Surrogate-model predictions

surrogate HSE06 gives the nearest-neighbour configuration of C occupying one O site and Sr occupying one Zn site in wurtzite ZnO [P63mc] a charge-conserving binding energy for C_O(+1) + Sr_Zn(0) → C_O–Sr_Zn(+1) of 0.6 eV. ML-HSE06 predicts that Ta on Si's site next to interstitial H in zircon, ZrSiO4 has a reaction energy gain for Ta_Si(0) + H_i(-1) → Ta_Si–H_i(-1) of 1.17 eV. ML-HSE06 gives Li on the Al site next to a missing O atom in alpha-Al2O3 [R-3c] a pair binding energy for a Fermi level at the conduction band's bottom of -0.2 eV. estimated HSE06 predicts that Al on Zr's site next to W on Zr's site in HfZrO4 [Pc] (an ordered alloy) has a reaction energy gain for Al_Zr(-1) + W_Zr(0) → Al_Zr–W_Zr(-1) of 0.06 eV. ML-predicted HSE06 predicts that Be on In's site next to Mn on In's site in crystalline InGaZnO4, with Ga and Zn ordered in rows has a pair binding energy (Be_In(-1) + Mn_In(0) → Be_In–Mn_In(-1)) of 0.03 eV. ML-estimated HSE06 predicts that N on O's site next to Nb on Y's site in bixbyite Y2O3 has a fixed-charge binding energy (q = +2) of 0.51 eV. ML-HSE06 predicts that the C_O-P_O pair in hexagonal La2O3 has a fixed-charge binding energy for C_O(+6) + P_O(+1) → C_O–P_O(+7) of 0.8 eV. ML-HSE06 predicts that the Ta-on-Sr substitution and a single Be atom replacing Ti on neighbouring sites in tetragonal SrTiO3 [I4/mcm] has an energy released by the reaction Be_Ti(-2) + Ta_Sr(+2) → Be_Ti–Ta_Sr(0) of 0.34 eV. surrogate HSE06 gives a nearest-neighbor pair of a potassium interstitial and a beryllium atom occupying a carbon site in cubic diamond (C) a binding energy at E_F = the conduction band's bottom of 3.01 eV. ML-estimated HSE06 gives a complex of Ca in place of one Sc atom and an extra, interstitial F atom in cubic Sc2O3 [Ia-3] a defect-pair binding energy for Ca_Sc(0) + F_i(0) → Ca_Sc–F_i(0) of 1.34 eV. surrogate HSE06 gives I on the N sublattice adjacent to the Sr-on-Ga substitution in hexagonal GaN a fixed-charge binding energy (q = +2) of 0.82 eV. surrogate HSE06 predicts that substitutional Cl on the Si sublattice next to a F_C substitution in 4H-SiC [P63mc] has a Fermi-level-dependent binding energy at mid-gap of 2.52 eV. surrogate HSE06 gives Nb substituting for Mo beside Ag substituting for Mo in bulk 2H-MoS2 a fixed-charge binding energy (q = -3) of -0.71 eV. estimated HSE06 predicts that Cd on Ga's site next to interstitial Li in zinc-blende GaAs has a binding energy (attraction positive) for Cd_Ga(-1) + Li_i(+1) → Cd_Ga–Li_i(0) of 0.42 eV. ML-predicted HSE06 predicts that Ge at a site normally held by Si adjacent to the Sr-on-Si substitution in low quartz (SiO2) has a binding energy (Fermi level at the conduction band's bottom) of -0.54 eV. ML-estimated HSE06 gives Te at an O site next to a Zn_Ga substitution in β-Ga2O3 an energy gain upon Te_O(0) + Zn_Ga(-1) → Te_O–Zn_Ga(-1) of 0.32 eV. estimated HSE06 predicts that the nearest-neighbour pair of one P atom in place of a host O atom and Hf at a site normally held by Cu in cuprite Cu2O has a binding energy for E_F pinned at the valence band's top of 0.28 eV. ML-HSE06 gives the Ta_Ge-W_Ge pair in hexagonal GeO2 a binding energy (positive if they attract) (Ta_Ge(+1) + W_Ge(+2) → Ta_Ge–W_Ge(+3)) of -0.97 eV. ML-HSE06 predicts that the S_Ge-Sb_Si complex in zinc-blende SiGe (an ordered alloy) has an equilibrium binding energy at the conduction band's bottom of 1.1 eV. estimated HSE06 gives the Hf_Ge-N_i complex in diamond-cubic Ge a binding energy in the neutral charge state of 0.71 eV. surrogate HSE06 predicts that a single Ca atom replacing W next to a single Ta atom replacing W in 2H-WSe2 has a fixed-charge binding energy for Ca_W(-3) + Ta_W(-1) → Ca_W–Ta_W(-4) of -1.23 eV. ML-predicted HSE06 predicts that a sulfur atom occupying a nitrogen site next to a Ni_i interstitial in wurtzite AlN has a binding energy associated with S_N(0) + Ni_i(-1) → S_N–Ni_i(-1) of 0.87 eV. estimated HSE06 predicts that the nearest-neighbour pair of Na on the Zr sublattice and a vacant Zr site in m-ZrO2 has a binding energy (positive if they attract) (Na_Zr(-3) + v_Zr(0) → Na_Zr–v_Zr(-3)) of 0.92 eV. surrogate HSE06 gives Na on the W sublattice and a single Be interstitial on neighbouring sites in bulk 2H-WS2 a binding energy (Fermi level at the conduction band's bottom) of 1.78 eV.